These calculated values have been blurred a little, so none is exact.

Within the approximate HSE06 approximation, the pair binding energy for neutral pair from neutral constituents (> 0 is attractive) for interstitial H next to interstitial H in HfSiO4 (I41/amd) takes the value about 4.2 eV.
We consider Bi on Si's site next to S on Si's site in diamond cubic Si (Fd-3m), for which the approximate HSE06 pair binding energy for neutral pair from neutral constituents (> 0 is attractive) is 1.07 eV.
Method: approximate HSE06; property: pair binding energy for neutral pair from neutral constituents (> 0 is attractive); structure: Ag on Zn's site next to Cl on S's site in zinc-blende ZnS (F-43m); value: 3.17 eV.
The approximate HSE06 number for the pair binding energy for neutral pair from neutral constituents (> 0 is attractive) of the (F_N–Si_Ga) defect complex in wurtzite gallium(III) nitride (P6₃mc, no. 186) is about 0.02 eV.
Entry for Cl on O's site next to a vacancy of O in Cu2O (Pn-3m): approximate HSE06 pair binding energy for neutral pair from neutral constituents (> 0 is attractive) = about 0.9 eV.
For the pair binding energy for neutral pair from neutral constituents (> 0 is attractive) for N on C's site next to Si on C's site in C (Fd-3m), the approximate HSE06 value is about 1.54 eV.
Within approximate HSE06, the pair binding energy for neutral pair from neutral constituents (> 0 is attractive) for the (Li_Zn–Hᵢ) defect complex in IGZO (InGaZnO₄) (P2/m, no. 10, ordered mixed crystal) comes to about 3.08 eV.
Approximate HSE06 predicts the pair binding energy for neutral pair from neutral constituents (> 0 is attractive) for the (F_O–Ti_Al) defect complex in α-aluminium oxide to be 2.34 eV.
Based on approximate HSE06, the pair binding energy for neutral pair from neutral constituents (> 0 is attractive) for the (B_Mg–Ga_Mg) defect complex in magnesia (MgO) (Fm3̄m, no. 225) is estimated at about 1.30 eV.
Approximate HSE06 pair binding energy for neutral pair from neutral constituents (> 0 is attractive) for the (Zn_Ga–v_As) defect complex in CuAu-I ordered InGaAs₂ (P4̄m2, no. 115, ordered mixed crystal): about 1.0 eV.
The approximate HSE06 pair binding energy for neutral pair from neutral constituents (> 0 is attractive) for the (As_Ga–O_As) defect complex in zinc-blende gallium(III) arsenide (F4̄3m, no. 216) is 1.77 eV.
Within approximate HSE06, the pair binding energy for neutral pair from neutral constituents (> 0 is attractive) for the (Hᵢ–Hᵢ) defect complex in bixbyite scandium(III) oxide comes to about 3.2 eV.
We consider the (Si_As–Si_As) defect complex in cubic boron arsenide (F4̄3m, no. 216), for which the approximate HSE06 pair binding energy for neutral pair from neutral constituents (> 0 is attractive) is about -0.40 eV.
